Calculated results with some random noise added

compound & case & functional & remark & (-3/-2) defect level above the top of the valence band [eV] \\
\hline
monoclinic HfO2 & vacant oxygen site neighboring a lanthanum dopant on a hafnium site (Va(O)–La(Hf)) & approximate HSE06 & at or just beyond a band edge in HSE06 & 5.53 \\